ML-r2SCAN+rVV10 predicts that Eu$_3$Nb$_2$Se$_3$S$_5$ [C2/m] has a plasma frequency of 0.98 eV.